Formula	Space group	Theory	Density ρ [g/cm³]
KNaTaWS6	R-3m	ML-r2SCAN	4.2